# ML estimates for materials that may not exist (not first-principles results)

ML-r2SCAN+rVV10 with HSE06 band edges gives a film of cubic ZrIr3(100) on scheelite calcium tungstate (101), coincidence cell 2 (remark: this method failed a lab check) an Ec − EF at the interface of 1.2 eV.